Approximate values: calculated results with some random noise added.

Approximate r2SCAN+rVV10 with HSE06 band edges | K2HgO2 (001) on top of PdF4 (010) | valence offset (film less substrate) | about 0.8 eV
According to approximate r2SCAN+rVV10 with HSE06 band edges, the valence offset (film less substrate) for cubic GeTe (111) on top of BaSe3 (100) equals about 1.0 eV.
For Sc2Si2O7 (110) on top of tetragonal GeO2 (100), the valence offset (film less substrate) expected from approximate r2SCAN+rVV10 with HSE06 band edges is -0.26 eV.
Within approximate r2SCAN+rVV10 with HSE06 band edges, the valence offset (film less substrate) for AuBr (001) on top of CaIn2P2 (10-10) comes to -0.76 eV.
